LaSn3/c-BN(110) stack / ML-r²SCAN / energy per unit interface area: 2.92 J/m^2
HfOs/GaN(000-1) stack / ML-r²SCAN / energy per unit interface area: 1.76 J/m^2
Ta2Se/3C-SiC(110) stack / ML-r²SCAN / energy per unit interface area: 1.73 J/m^2
LaSn3/BP(110) stack / ML-r²SCAN / energy per unit interface area: 1.11 J/m^2
CaPb3/c-BN(110) stack / ML-r²SCAN / energy per unit interface area: 2.99 J/m^2
Zr2Si/4H-SiC(000-1) stack / ML-r²SCAN / energy per unit interface area: 1.61 J/m^2
Zr2Si on 3C-SiC(001) / ML-r²SCAN / energy per unit interface area: 1.98 J/m^2
Ti2Ga on diamond(001) / ML-r²SCAN / energy per unit interface area: 2.99 J/m^2